Neural-network predictions for materials that may not exist:

[ML-r2SCAN+rVV10] amorphous Si91H9 at 2.269 g/cm³ (remark: a learned potential made the glass; the potential biases the coordination): average coordination number = 4
[ML-r2SCAN+rVV10] amorphous B37Co48H15 at 2.484 g/cm³ (remark: a learned potential made the glass; the potential biases the coordination): average coordination number = 8
[ML-r2SCAN] amorphous Zr49Nb43Al8 alloy (remark: a learned potential made the glass): average coordination number = 13
[ML-r2SCAN+rVV10] a-Se57S26As17 (remark: a learned potential made the glass): average coordination number = 2
[ML-r2SCAN] amorphous Fe50B26Sc14Ga10 alloy (remark: a learned potential made the glass): average coordination number = 12
[ML-r2SCAN+rVV10] a-Te89Ge6Se5 (remark: a learned potential made the glass): average coordination number = 2
[ML-r2SCAN] amorphous Ca39Zr29Hf27Ti5 alloy (remark: a learned potential made the glass): average coordination number = 12
[ML-r2SCAN+rVV10] a-Se76Ge15In9 (remark: a learned potential made the glass): average coordination number = 3
[ML-r2SCAN+rVV10] a-C64O14H13Si9 (density 1.950 g/cm³) (remark: a learned potential made the glass; the potential biases the coordination): average coordination number = 3
[ML-r2SCAN+rVV10] amorphous B58Hf42 at 2.279 g/cm³ (remark: a learned potential made the glass; the potential biases the coordination): average coordination number = 7
[ML-r2SCAN+rVV10] a-Te73Se16Si6Sb5 (remark: a learned potential made the glass): average coordination number = 2
[ML-r2SCAN] amorphous Co88Hf6P6 alloy (remark: a learned potential made the glass): average coordination number = 12
[ML-r2SCAN+rVV10] amorphous Ge39Te42Se19 (remark: a learned potential made the glass): average coordination number = 3
[ML-r2SCAN+rVV10] amorphous H55Si18C14N13 at 1.844 g/cm³ (remark: a learned potential made the glass; the potential biases the coordination): average coordination number = 4
[ML-r2SCAN] amorphous Fe59P32Si9 (remark: a learned potential made the glass): average coordination number = 11
[ML-r2SCAN+rVV10] a-S63Se28In9 (remark: a learned potential made the glass): average coordination number = 2